Values estimated by a neural network (not calculations).

Task: estimate the ML-r²SCAN+rVV10 with HSE06 band edges result for Sr3GaN3(0001) on top of Cu2CdSiS4(010).
Answer: E_v(Sr3GaN3) - E_v(Cu2CdSiS4) 0.20 eV

Q: What does ML-r²SCAN give for Sr3AlWN5(011) surface (P-1)?
A: The E_vac − E_VBM is 2.85 eV.

Q: What does ML-r²SCAN give for NaMn3AlO8(120) surface (P-1)?
A: The surface energy is 1.01 J/m².

Q: What does ML-HSE06 give for Pb3HgSe4 (R-3m)?
A: The predicted electronic band gap is 0.34 eV.